Q: What does ML-r²SCAN give for the AlAs(001)/Au5Sn interface?
A: The interface energy is 0.31 J/m^2.